Machine-learning estimates, not calculations

Formula & Functional & Remark & Work of separation [J m⁻²] \\
\hline
Ti3InN (110)/AgAlO2 (10-10) junction & ML-r2SCAN+rVV10 & this method failed a lab check: work of separation & 3.37 \\
PrB6 (111)/Ta5Si3 (101) junction & ML-r2SCAN+rVV10 & - & 3.22 \\
Im-3m Mo(110) on Fm-3m CeO2(111) & ML-r2SCAN+rVV10 & this method failed a lab check: work of separation & 2.46 \\
Mo (100)/GeS (100) junction & ML-r2SCAN+rVV10 & this method failed a lab check: work of separation & 2.74 \\
Pb (001)/Sr-terminated cubic perovskite-type SrMoO3 (001) & ML-r2SCAN+rVV10 & this method has passed no lab check, and failed one on pairs that react & 0.7 \\
LuMg (110)/Cu2O (110) junction & ML-r2SCAN+rVV10 & this method failed a lab check: work of separation & 2.94 \\
PdCu3 (100)/ScSe (100) junction & ML-r2SCAN+rVV10 & - & 1.99 \\
Al4C3 (0001)/monoclinic Al2O3 (100) junction & ML-r2SCAN+rVV10 & - & 0.78 \\
Al (001)/Ta-terminated TaN (0001) (tungsten carbide type) & ML-r2SCAN+rVV10 & this method has passed no lab check, and failed one on pairs that react & 4.51 \\
Pmmn Cu3Al(001) on Fm-3m Ag(110) & ML-r2SCAN+rVV10 & - & 2.64 \\
Ni3Sn4 (001)/BiInO3 (010) junction & ML-r2SCAN+rVV10 & this method failed a lab check: work of separation & 1.2 \\
BaPd (010)/NbTe2 (20-1) junction & ML-r2SCAN+rVV10 & - & 1.1 \\
Mo2N (001)/PdCoO2 (01-12) junction & ML-r2SCAN+rVV10 & - & 2.63 \\
NbGe2 (10-10)/YCo5 (10-10) junction & ML-r2SCAN+rVV10 & - & 4.05 \\
Cu3Au (111)/rock salt-type VC (001) & ML-r2SCAN+rVV10 & this method has passed no lab check, and failed one on pairs that react & 2.18 \\
V3Si (110)/Pt (111) junction & ML-r2SCAN+rVV10 & - & 6.05 \\
RuAl (110)/CrB-type YSi (111) & ML-r2SCAN+rVV10 & this method has passed no lab check, and failed one on pairs that react & 3.08 \\
Ti (0001)/Ti5Si3 (10-11) junction & ML-r2SCAN+rVV10 & - & 4.07 \\
Sc (0001)/thortveitite-type Y2Si2O7 (111) & ML-r2SCAN+rVV10 & this method failed a lab check: a work of adhesion's change between two substrates & 1.7 \\
Mg (0001)/InP (110) junction & ML-r2SCAN+rVV10 & this method failed a lab check: work of separation & 1.07 \\
Li(110) on Mo-ended MoB2(0001) (rhombohedral MoB2 structure) & ML-r2SCAN+rVV10 & this method has passed no lab check, and failed one on pairs that react & 2.08 \\
Al (001)/MnP-type PdSi (111) & ML-r2SCAN+rVV10 & this method has passed no lab check, and failed one on pairs that react & 2.37 \\
AuSn (10-11)/BeO (10-10) junction & ML-r2SCAN+rVV10 & this method failed a lab check: work of separation & 0.55 \\
Ti3AlC2 (0001)/Yb (110) junction & ML-r2SCAN+rVV10 & - & 2.07 \\